Machine-learning estimates, not calculations

{"compound": "2H-molybdenum disulphide", "space_group": "P6₃/mmc, No. 194", "system": "Hf substituting for Mo next to P substituting for S", "method": "ML-hybrid DFT (HSE06)", "remark": "shallow levels aren't counted", "(0/1−) acceptor level above the valence band [eV]": 0.24}
{"compound": "monoclinic ZrO2", "space_group": "P21/c", "system": "Ba on Zr's site next to Ge on Zr's site", "method": "surrogate hybrid DFT (HSE06)", "remark": "shallow levels aren't counted", "(2−/4−) transition level above the valence band [eV]": 4.3}
{"compound": "A-type lanthana", "system": "Ge substituting for La next to Sb substituting for La", "method": "ML-predicted hybrid DFT (HSE06)", "remark": "shallow levels aren't counted", "(3−/5−) transition level above the valence band [eV]": 4.65}
{"compound": "2H-aluminum nitride", "system": "Mn substituting for Al next to Y substituting for Al", "method": "ML-estimated hybrid DFT (HSE06)", "remark": "shallow levels aren't counted", "(0/1−) acceptor level above the valence band [eV]": 2.44}
{"compound": "bixbyite indium(III) oxide", "space_group": "Ia3̄, No. 206", "system": "Ag substituting for In next to Cd substituting for In", "method": "ML-estimated hybrid DFT (HSE06)", "remark": "shallow levels aren't counted", "(2−/3−) triple acceptor level above the valence band [eV]": 2.02}
{"compound": "beta-Si3N4", "space_group": "P63/m", "system": "S on N's site next to interstitial O", "method": "surrogate hybrid DFT (HSE06)", "remark": "shallow levels aren't counted", "(1−/3−) transition level above the valence band [eV]": 5.61}
{"compound": "IGZO (InGaZnO₄)", "space_group": "P2/m, No. 10", "system": "antisite Zn on the Ga sublattice next to Zr substituting for Ga, an ordered alloy", "method": "surrogate hybrid DFT (HSE06)", "remark": "shallow levels aren't counted", "(1+/0) donor level above the valence band [eV]": 0.26}
{"compound": "rhombohedral LAO", "system": "Mo substituting for Al next to N substituting for O", "method": "ML-predicted hybrid DFT (HSE06)", "remark": "shallow levels aren't counted", "(2+/1+) double donor level above the valence band [eV]": 2.8}
{"compound": "fluorite calcium fluoride", "system": "S substituting for F next to a F monovacancy", "method": "ML-predicted hybrid DFT (HSE06)", "remark": "shallow levels aren't counted", "(4+/2+) transition level above the valence band [eV]": 1.9}
{"compound": "alpha-quartz germania", "space_group": "P3₁21, No. 152", "system": "N substituting for O next to the Be interstitial", "method": "ML-hybrid DFT (HSE06)", "remark": "shallow levels aren't counted", "(2+/1+) double donor level above the valence band [eV]": 0.74}
{"compound": "wurtzite gallium nitride", "space_group": "P6₃mc, No. 186", "system": "As substituting for Ga next to Cl substituting for N", "method": "estimated hybrid DFT (HSE06)", "remark": "shallow levels aren't counted", "(2+/0) transition level above the valence band [eV]": 2.91}
{"compound": "ferroelectric orthorhombic hafnia", "system": "La substituting for Hf next to Nb substituting for Hf", "method": "surrogate hybrid DFT (HSE06)", "remark": "shallow levels aren't counted", "(2−/3−) triple acceptor level above the valence band [eV]": 5.6}